These calculated values have been blurred a little, so none is exact.

We consider vacancy-mediated Ti diffusion on the Nb sublattice in bcc niobium metal, for which the approximate r²SCAN binding energy between a solute atom and a vacancy (positive if favourable) is about 0.2 eV.
Approximate r²SCAN puts the binding energy between a solute atom and a vacancy (positive if favourable) for Zr migration by the vacancy mechanism in Ru (P63/mmc, hcp, on Ru's site, paired with a vacancy of Ru) at 0.44 eV.
At the approximate r²SCAN level, the binding energy between a solute atom and a vacancy (positive if favourable) for vacancy-mediated vanadium diffusion on the Mo sublattice in bcc molybdenum is about -0.04 eV.
Turning to vacancy-mediated Ru diffusion on the Au sublattice in fcc gold, the approximate r²SCAN binding energy between a solute atom and a vacancy (positive if favourable) amounts to about 0.0 eV.
The approximate r²SCAN result for the binding energy between a solute atom and a vacancy (positive if favourable) of vacancy-mediated In diffusion on the Ag sublattice in fcc elemental silver is about 0.10 eV.
Property: binding energy between a solute atom and a vacancy (positive if favourable); system: vacancy-mediated Pt diffusion on the Ir sublattice in fcc iridium; approximate r²SCAN value: 0.1 eV.
When vacancy-mediated Au diffusion on the Ti sublattice in hcp titanium is treated with approximate r²SCAN, the binding energy between a solute atom and a vacancy (positive if favourable) is about 0.2 eV.
[approximate r²SCAN] The binding energy between a solute atom and a vacancy (positive if favourable) for vacancy-mediated Zr diffusion on the Ru sublattice in hcp ruthenium metal is 0.5 eV.
Result for vacancy-mediated Co diffusion on the Pt sublattice in fcc platinum (remark: In r2SCAN the guest polarises the host, so that the supercell has 24 Bohr magnetons at the lowest form, and 20 at the saddle; The program warned of saddle_point at the lowest form or on the highest hop, so an electronic state may not be the lowest), approximate r²SCAN level, binding energy between a solute atom and a vacancy (positive if favourable): 0.00 eV.
If approximate r²SCAN is used for vacancy-mediated Sn diffusion on the Al sublattice in fcc aluminum, the resulting binding energy between a solute atom and a vacancy (positive if favourable) is about 0.21 eV.
Density functional theory with approximate r²SCAN puts the binding energy between a solute atom and a vacancy (positive if favourable) for Zr migration by the vacancy mechanism in Au (Fm-3m, fcc, on Au's site, paired with a vacancy of Au) at 0.1 eV.
